# A fitted model's guesses for real and hypothetical materials (not calculations)

According to ML-r²SCAN, BaSr2La intermetallic (space group Fmmm) has a plasmonic quality −ε1/ε2 at 633 nm of 0.71.
At the ML-r²SCAN level, La3Ga3Ir2Pt intermetallic (space group P-62m) shows a plasmonic quality −ε1/ε2 at 633 nm of 0.09.
According to ML-r²SCAN, Sc8PdAu2 (space group C2/m) has a plasmonic quality −ε1/ε2 at 633 nm of 0.10.
At the ML-r²SCAN level, MgPd (space group P-6m2) shows a plasmonic quality −ε1/ε2 at 633 nm of 0.95.
According to ML-r²SCAN, La2Ni4AgSn3 intermetallic (space group P-4m2) has a plasmonic quality −ε1/ε2 at 633 nm of 0.20.
At the ML-r²SCAN level, strontium palladium arsenide (SrPd2As) (space group R-3m) shows a plasmonic quality −ε1/ε2 at 633 nm of 0.24.
According to ML-r²SCAN, BaCa3Mg4Cu8Pt4 (space group Imm2) has a plasmonic quality −ε1/ε2 at 633 nm of 0.68.
According to ML-r²SCAN, zinc yttrium phosphide (Zn2YP) (space group Cmcm) has a plasmonic quality −ε1/ε2 at 633 nm of 0.01.
At the ML-r²SCAN level, Ni2Zn intermetallic (space group P2/m) shows a plasmonic quality −ε1/ε2 at 633 nm of 0.55.
At the ML-r²SCAN level, La2Pd3PtAl2 intermetallic (space group P3m1) shows a plasmonic quality −ε1/ε2 at 633 nm of 0.40.
At the ML-r²SCAN level, PrP (praseodymium monophosphide) (space group Pnma) shows a plasmonic quality −ε1/ε2 at 633 nm of 0.00.
According to ML-r²SCAN, ordered Hf0.25Zr0.75Ti2Nb6Mo (space group Pmm2) has a plasmonic quality −ε1/ε2 at 633 nm of 0.23.
At the ML-r2SCAN+rVV10 level, La6MnNiBiAs2S7 (space group C2/m) shows a plasmonic quality −ε1/ε2 at 633 nm of 0.00.
At the ML-r²SCAN level, calcium hafnium gallium germanide (Ca2Hf4GaGe3) (space group P-4m2) shows a plasmonic quality −ε1/ε2 at 633 nm of 0.01.
According to ML-r²SCAN, Sr2Te4AsGa3 (space group P-4m2) has a plasmonic quality −ε1/ε2 at 633 nm of 0.00.
At the ML-r2SCAN+rVV10 level, barium zinc antimonide (BaZnSb3) (space group Cmcm) shows a plasmonic quality −ε1/ε2 at 633 nm of 0.09.
According to ML-r²SCAN, Ge2NiAl (space group P-1) has a plasmonic quality −ε1/ε2 at 633 nm of 0.04.
According to ML-r²SCAN, Sc2Ag4Zn3Ga intermetallic (space group P-4m2) has a plasmonic quality −ε1/ε2 at 633 nm of 0.82.
According to ML-r²SCAN, Ni4BaPt intermetallic (space group P4/mmm) has a plasmonic quality −ε1/ε2 at 633 nm of 0.33.
At the ML-r²SCAN level, Cu8RuZn2 intermetallic (space group C2/m) shows a plasmonic quality −ε1/ε2 at 633 nm of 0.55.
According to ML-r²SCAN, Al12Co2Ir3Rh9 intermetallic (space group P4/mmm) has a plasmonic quality −ε1/ε2 at 633 nm of 0.04.
According to ML-r²SCAN, Ba4SrAg2 (space group P21/m) has a plasmonic quality −ε1/ε2 at 633 nm of 0.83.
At the ML-r²SCAN level, calcium lanthanum yttrium telluride (CaLaY2Te4) (space group P2/m) shows a plasmonic quality −ε1/ε2 at 633 nm of 0.04.
At the ML-r²SCAN level, Y5AgZn4 intermetallic (space group P4/mmm) shows a plasmonic quality −ε1/ε2 at 633 nm of 0.05.